amorphous Y0.44Nb0.3Si0.26OxNy (N/(N+O) = 0.29) by ML-r2SCAN with HSE06's shift (remark: a learned potential made the glass; this method failed a lab check) → predicted Tauc optical gap 3.6 eV
Li4Sr3Ti2N6 (Cm) by ML-r2SCAN meta-GGA → modulus of rigidity (G) 53 GPa
bilayer AgGaP2Se6 by ML-r2SCAN+rVV10 (remark: this method failed a lab check) → ideal work of separation 0.27 J m⁻²
Ba2RaSrTaAlO18 (P-1) by an ML model of an optimally tuned hybrid with spin-orbit coupling → predicted bandgap 6.2 eV